Estimated by a model fitted to DFT

CoGa(111) on ScSb(100) by ML-r2SCAN+rVV10 => work of separation 2.4 J m⁻²
Ru4Si3(001) on YGe3(001) by ML-r2SCAN+rVV10 => work of separation 2.8 J m⁻²
film of Ag(111) on MoSi2(110) (molybdenum disilicide structure) by ML-r2SCAN+rVV10 (remark: this method has passed no lab check, and failed one on pairs that react) => work of separation 2.2 J m⁻²
MgGeN2(010) on orthorhombic CaSnO3(100) by ML-r2SCAN+rVV10 => work of separation 1.7 J m⁻²
Cr2AlC(10-10) on ilmenite-type CaSnO3(01-12) by ML-r2SCAN+rVV10 (remark: this method failed a lab check: work of separation) => work of separation 1.3 J m⁻²
Al(110) on MgAl2O4(100) by ML-r2SCAN+rVV10 (remark: this method failed a lab check: work of separation) => work of separation 1.9 J m⁻²
Pnma Fe3C(010) on P6/mmm MgB2(10-10) by ML-r2SCAN+rVV10 => work of separation 5.1 J m⁻²
Sr(001) on YTaO4(010) (M′-fergusonite structure) by ML-r2SCAN+rVV10 (remark: this method failed a lab check: a work of adhesion's change between two substrates) => work of separation 0.9 J m⁻²
Sr3SnO(100) on Bi2Te3(0001) by ML-r2SCAN+rVV10 (remark: this method failed a lab check: work of separation) => work of separation 1.1 J m⁻²
TiGe2(010) on CeO2(111) by ML-r2SCAN+rVV10 (remark: this method failed a lab check: work of separation) => work of separation 1.5 J m⁻²
Mo3Si(100) on RhTe(10-10) by ML-r2SCAN+rVV10 => work of separation 2.8 J m⁻²
Pm-3m KMgH3(110) on I-42d ZnGeAs2(110) by ML-r2SCAN+rVV10 => work of separation 1.1 J m⁻²
LiO(10-12) on BaSnO3(100) by ML-r2SCAN+rVV10 => work of separation 1.6 J m⁻²
CoGa(111) on TiSi2(001) (Fddd) by ML-r2SCAN+rVV10 => work of separation 4.2 J m⁻²
Au(001) on MgF2(110) (rutile structure) by ML-r2SCAN+rVV10 (remark: this method failed a lab check: a work of adhesion's change between two substrates) => work of separation 0.5 J m⁻²
Cr3Si(111) on 6H SiC(0001)B by ML-r2SCAN+rVV10 (remark: this method failed a lab check: work of separation) => work of separation 5.7 J m⁻²
SrN2O6(100) on Cu3TaSe4(100) by ML-r2SCAN+rVV10 => work of separation 0.4 J m⁻²
Sr3P2O8(0001) on CaGe2O5(010) by ML-r2SCAN+rVV10 => work of separation 0.5 J m⁻²
Mo5Si3(101) on KAgO(101) by ML-r2SCAN+rVV10 (remark: this method failed a lab check: work of separation) => work of separation 1.8 J m⁻²
Pm-3m NbO(100) on Fm-3m ErAs(100) by ML-r2SCAN+rVV10 => work of separation 2.7 J m⁻²
VRh3(110) on SiC(110) (F-43m) by ML-r2SCAN+rVV10 (remark: this method failed a lab check: work of separation) => work of separation 3.8 J m⁻²
Co2MnGa(110) on CuInS2(101) by ML-r2SCAN+rVV10 (remark: this method failed a lab check: work of separation) => work of separation 1.7 J m⁻²
BeS(100) on ScAlO3(100) by ML-r2SCAN+rVV10 => work of separation 1.6 J m⁻²
Pm-3m AuZn(111) on Pm-3n Nb3Te(111) by ML-r2SCAN+rVV10 => work of separation 3.7 J m⁻²
Pnma TiSi(001) on R-3m RbTbS2(10-14) by ML-r2SCAN+rVV10 (remark: this method failed a lab check: work of separation) => work of separation 0.8 J m⁻²
Pm-3m SrHg(110) on Amm2 KNbO3(100) by ML-r2SCAN+rVV10 (remark: this method failed a lab check: work of separation) => work of separation 1.1 J m⁻²
Ti3AlN(111) on Ag2SeO4(001) by ML-r2SCAN+rVV10 (remark: this method failed a lab check: work of separation) => work of separation 5.3 J m⁻²
MgGeN2(010) on MgO(100) by ML-r2SCAN+rVV10 => work of separation 0.9 J m⁻²
TiSe2(0001) on Ti3O(10-10) by ML-r2SCAN+rVV10 => work of separation 2.2 J m⁻²
BeTe(110) on NiO(100) by ML-r2SCAN+rVV10 => work of separation 0.6 J m⁻²
Ni3Si(111) on K2PtS2(001) by ML-r2SCAN+rVV10 (remark: this method failed a lab check: work of separation) => work of separation 0.6 J m⁻²
film of Pt(111) on VC(110) (rock salt structure) by ML-r2SCAN+rVV10 (remark: this method has passed no lab check, and failed one on pairs that react) => work of separation 4.7 J m⁻²